compound & space group & functional & result \\
\hline
ordered Mg$_{0.75}$Zn$_{0.25}$Br$_{2}$ & R$\bar{3}$m & ML-r2SCAN+rVV10 shifted to the HSE06 gap & ideal solar conversion efficiency of a 0.5 micron thick PV cell without phonon-assisted absorption 0.0 % \\
FrRu2P2 & P4/nmm & ML-r²SCAN & volume 23.5 Å3/atom \\
BaBi$_{2}$S$_{4}$ & Cmcm & ML-r2SCAN+rVV10 & Debye temperature T$_{D}$ 227 K \\
Sc$_{2}$Ru$_{3}$Zn & Pnma & ML-r²SCAN & Im ε$_{inter}$ at ħω = 1.5 eV 34.4 \\